BeAu/AlN (0001) by ML-r2SCAN with HSE06 band edges (remark: this method failed a lab check) → electron injection barrier 2.71 eV
V2Ga5/InGaAs2 (001) by ML-r2SCAN with HSE06 band edges (remark: this method failed a lab check) → electron injection barrier -0.02 eV
Pd2Ge/AlGaSb2 (001) by ML-r2SCAN with HSE06 band edges (remark: this method failed a lab check) → electron injection barrier 0.47 eV
Mo2N/6H-SiC (000-1) by ML-r2SCAN with HSE06 band edges (remark: this method failed a lab check) → electron injection barrier 1.35 eV